# Neural-network predictions for known or invented materials (not simulated directly)

With ML-HSE06, we obtain for Zr3Nd2O8Cl2 (space group Pbcn) (remark: 4f levels left out) an estimated direct band gap of 5.8 eV.
Calculations on AcCrIO6 (space group P312) with ML-HSE06 yield an estimated Eg (with SOC) of 2.5 eV.
Calculations on melt-quenched amorphous hafnium aluminum yttrium lanthanum oxynitride (Hf0.52Al0.3Y0.13La0.05O1.194N0.377) with ML-r2SCAN+rVV10 (remark: a learned potential made the glass) yield a mean bond length ⟨d⟩ of 2.11 angstrom.
Calculations on Tl6Hf2O7 (space group P-3) with ML-r²SCAN yield a r2SCAN band gap without spin-orbit coupling of 1.6 eV.